Estimates, from a fitted model

For each compound: ML-estimated Young modulus [GPa]; ML-estimated Debye temperature θ_D [K]; ML-estimated melting point T_m [K]; ML-estimated room-temperature thermal conductivity [W/(m K)]; ML-estimated formation enthalpy [eV/atom]
Ag₃HSe₂O₈ (P2₁/c, #14) is 23.0 179 608 0.77 -0.63
Cu₁.₇₈Se₀.₃O₀.₇ is 44.8 209 1304 1.88 -0.46
Mn₂N₂O is 140 471 1346 10.6 -0.71
Mg₃Cr₃Ni₁₀Ir₅ is 248 386 1562 29.1 -0.14
TiZnCu2Sb2 is 114 286 1129 6.3 -0.30
Sn₂Mo is 166 307 1492 6.6 -0.05
ZrFe₂Ge₂ is 173 386 1626 4.88 -0.47
Sc4Zr3C18Os12 is 376 482 2366 17.7 -0.26
Ti₀.₆₅Ta₀.₀₈₈Mo₀.₀₂₂V₀.₂₄C is 468 821 2887 19.7 -0.84
Fe2.547Al0.283O4 is 196 578 1741 7.9 -1.87
Bi1.7Sb0.3W2O9 is 104 293 1191 1.48 -1.88
PrY is 46.1 179 1327 11.2 -0.07
Zr₂Ce₂O₇ is 217 489 2589 2.53 -3.85
Ta₀.₂₃Nb₀.₆₉As is 235 426 2128 8.5 -0.71
Ta₀.₀₉V₀.₉₁C (Fm3̄m, #225) is 460 879 2961 27.6 -0.56
Ce0.4Sr0.6Ge6 is 95 291 1005 9.0 -0.23
Ho₄Mn₃Sn₄O₁₇ is 170 425 1952 3.68 -2.72
Ba4Bi23 is 33.3 112 704 6.7 -0.33
MnPt₇ is 212 256 1855 40.1 -0.19
CuSe₀.₆O₀.₄ is 45.4 214 973 4.01 -0.38
DyGa₀.₈Ge₁.₂ is 113 281 1410 13.8 -0.70
ErSi₆ is 133 473 1230 15.5 -0.16
C₇Co is 298 834 1723 56 0.28
Ti₃Si₀.₂₃Ge₀.₇₇C₂ is 317 730 2466 34.0 -0.90